* SnGe2Si (I-42d), (110) surface: ML-RPBE N adsorption energy (RPBE) 0.3 eV
* Mn3Ge2O10 (No. 8): ML-hybrid DFT (HSE06) optical permittivity ε_opt 5.5
* SeTe8Cl2 (No. 15): ML-r2SCAN+rVV10 effective mass of a hole (m*h) 0.5 m₀
* TaSrKS4 (No. 11): ML-DFT (r2SCAN) ε∞ (r2SCAN) 4.1
* PbHf0.25Ti0.75O3/Ba0.5Pb0.5Hf0.25Sn0.75O3 on LaAl0.25Sc0.75O3(001): an ML model of a dielectric-dependent hybrid with spin–orbit coupling (remark: this method failed a lab check) electron barrier from PbHf0.25Ti0.75O3 into Ba0.5Pb0.5Hf0.25Sn0.75O3 1.0 eV
* RuMnEr (No. 74): ML-DFT (r2SCAN) ΔEf -0.3 eV per atom
* Pt2Ag2AlTi2Mg6 (No. 42): ML-r2SCAN, quasi-harmonic to first order mean linear thermal expansion coefficient at 300 K from r2SCAN 14 10⁻⁶/K
* lithium gadolinium tetraphosphate (LiGdP4O12) (No. 15), absolute temperature 300 K: ML-DFT (r2SCAN) κ_lat without phonon-isotope scattering 2.9 W/m-K
* In2LiAsS2 (No. 119): ML-HSEsol ε(0) 9
* InRbAs4O12 (No. 15): ML-DFT (r2SCAN) optical permittivity ε_opt 2.9
* AuPdBi4Ba2 (No. 11): ML-DFT (r2SCAN) electrical resistivity at 300 K 57 μΩ·cm
* monolayer MoS2 supported on Zn(10-10): ML-r2SCAN+rVV10 with HSE06 band edges (remark: this method failed a lab check) n-type barrier height 0.5 eV
* a-B–Al–Si–O (15.2 at.% B, 12.1 at.% Al, 10.6 at.% Si and 62.1 at.% O): ML-r2SCAN with HSE06's shift (remark: a learned potential made the glass; this method failed a lab check) predicted E_Tauc 7.0 eV
* Hf2Pd–N-terminated diamond(111) interface: ML-DFT (r2SCAN) specific interfacial energy 3.2 J/m^2
* LiMo metallic glass (atomic ratio Li:Mo = 58:42): ML-DFT (r2SCAN) (remark: a learned potential made the glass) mass density (ρ) 4.4 g/cm^3
* hexagonal AuSn(0001) on tetragonal ZnSiAs2(101), fit 2: ML-r2SCAN+rVV10 (remark: this method failed a lab check) W_sep 1.2 J/m^2
* Ba8Bi16O47S (Cm): ML-DFT (r2SCAN) ΔEf -1.5 eV per atom
* Nd2Hf9Si12Ni13Sn (No. 162): ML-DFT (r2SCAN) plasma energy ħω_p 2.1 eV
* crystalline MgPtN2 on an amorphous HfSiO4 substrate, interfacial oxygen 2 nm⁻²: ML-DFT (r2SCAN) (remark: a learned potential made the glass; this method failed a lab check) WF_eff 4.8 eV
* crystalline Hf3TaN4 on amorphous ZrO2 with 7 O/nm² between them: ML-DFT (r2SCAN) (remark: a learned potential made the glass; this method failed a lab check) WF_eff 4.0 eV
* Sn5La4Si2(1 0 2) (No. 10): ML-DFT (r2SCAN) WF 3.7 eV
* PbHfO3/BaZrO3, coherently strained to (001)-oriented BiIn0.75Lu0.25O3: an ML model of a dielectric-dependent hybrid with spin–orbit coupling (remark: this method failed a lab check) electron barrier from PbHfO3 into BaZrO3 0.8 eV
* Fr2Se5 (No. 19): ML-r2SCAN+rVV10 ΔEf -0.7 eV per atom
* Lu2CdO4 (No. 63): ML-PBE0 ε(0) 22